Estimates for ideal, clean interfaces

Fd-3m LaRh2(110) on Pnma Co2Si(100)
functional: ML-r²SCAN+rVV10
work of separation per unit area: 3.95 J/m²

Sc(0001) on TaN-ended Ta2N(−12−11) (ε-Fe2N structure)
functional: ML-r²SCAN+rVV10
remark: this method has passed no lab check, and failed one on pairs that react
interface separation energy: 3.72 J/m²

Pnnm Ti$_{2}$Se (100) on a P6$_{3}$/mmc CaIn$_{2}$P$_{2}$ (0001) substrate
functional: ML-r²SCAN+rVV10
remark: this method failed a lab check: work of separation
work of separation per unit area: 2.02 J/m²

Fm$\bar{3}$m Pd (100) on a P2$_{1}$/c Ca$_{3}$WO$_{6}$ (010) substrate
functional: ML-r²SCAN+rVV10
remark: this method failed a lab check: work of separation
work of separation per unit area: 1.46 J/m²

P-3m1 BaMg2P2(10-11) on P63/mmc SrAgP(10-10)
functional: ML-r²SCAN+rVV10
work of separation per unit area: 0.83 J/m²

Pnnm Pd2B(010) on Pm-3m YAg(110)
functional: ML-r²SCAN+rVV10
work of separation per unit area: 2.89 J/m²

Cmcm VB (010) on a Pm$\bar{3}$m Ti$_{3}$AlN (111) substrate
functional: ML-r²SCAN+rVV10
work of separation per unit area: 4.75 J/m²

P6/mmm YSi$_{2}$ (11$\bar{2}$0) on a Pnma SrY$_{2}$O$_{4}$ (100) substrate
functional: ML-r²SCAN+rVV10
remark: this method failed a lab check: work of separation
work of separation per unit area: 0.67 J/m²

P6/mmm TaB2(10-11) on C2/m AlNbO4(110)
functional: ML-r²SCAN+rVV10
remark: this method failed a lab check: work of separation
work of separation per unit area: 1.05 J/m²

Im-3m Fe(110) on P63/mmc Al5C3N(0001)
functional: ML-r²SCAN+rVV10
remark: this method failed a lab check: work of separation
work of separation per unit area: 1.8 J/m²

Pmmn TaNi$_{3}$ (100) on a Pna2$_{1}$ MgGeN$_{2}$ (100) substrate
functional: ML-r²SCAN+rVV10
remark: this method failed a lab check: work of separation
work of separation per unit area: 3.1 J/m²

Al-terminated V$_{2}$AlC (0001) (211 MAX type)–Be (0001) interface
functional: ML-r²SCAN+rVV10
remark: this method has passed no lab check, and failed one on pairs that react
interface separation energy: 2.58 J/m²